At the ML-r²SCAN level, YCrC2 (space group P63/mmc) shows an intrinsic resistivity at 300 K of 78 uOhm cm. At the ML-r2SCAN+rVV10 on a learned potential's paths level, As hopping between interstitial positions in BaPdAs (space group P6₃/mmc, No. 194) (path: the easiest) shows an activation energy for migration of 0.56 eV. At the ML-r²SCAN level, amorphous Si47Mo29Al24 oxynitride with 20% N (remark: a learned potential made the glass) shows a predicted band gap (tail states included) of 2.35 eV. According to ML-r²SCAN, the (0001) Hf₃Al₃Cr₂B₁₂Mo₄ surface (space group P31m, No. 157) has a WF of 4.41 eV. At the ML-r2SCAN+rVV10 level, tetragonal Rb₂CaH₄ (001) with a rhombohedral ZnCO₃ (10-14) overlayer (remark: this method failed a lab check) shows a work of separation W_sep of 0.49 J/m^2. At the ML-r²SCAN level, PaRhSn (space group F-43m, No. 216) (remark: without LO-TO splitting) shows a highest optical phonon frequency at Γ of 155 cm^-1. At the ML-r2SCAN+rVV10 level, the (001) Cu₂MgSiTe₄ surface (space group I-42m, No. 121) (from the bulk band edges) shows an ionization energy of 4.72 eV. According to ML-r2SCAN+rVV10 with HSE06 band edges, Pm-3m YMg(110) on Pbam Bi2Al4O9(010) (remark: this method failed a lab check) has a Schottky barrier to the conduction band of 0.41 eV.